These calculated values have been blurred a little, so none is exact

According to approximate HSE06, C in place of one N atom paired with Ti in place of one Al atom in wurtzite AlN has a location of ε(+1/0) above the valence band edge of 0.57 eV. At the approximate HSE06 level, gallium on the silicon site in α-quartz SiO2 shows a thermodynamic charge transition level (+1/0) from the valence band of 0.37 eV. According to approximate HSE06, Cu at an interstitial site directly beside the Y-on-Hf substitution in monoclinic HfO2 (space group P21/c) has a ε(0/-2) above the valence band maximum of 4.98 eV. At the approximate HSE06 level, Zn on Al's site next to interstitial H in α-Al2O3 shows a thermodynamic +2/+1 level above the valence band of -0.03 eV. According to approximate HSE06, a complex of As at a N site and Be replacing a Ga atom in wurtzite GaN (space group P63mc) (remark: As_N–Be_Ga can rearrange into a lower defect) has a transition level above valence band (+2/+1) of 0.39 eV.